Machine-learning estimates, not calculations

At the estimated HSE06 level, a Cd_Hf substitution next to Ti replacing a Hf atom in polar orthorhombic HfO2 shows a binding energy for Cd_Hf(-2) + Ti_Hf(-2) → Cd_Hf–Ti_Hf(-4) of -0.49 eV.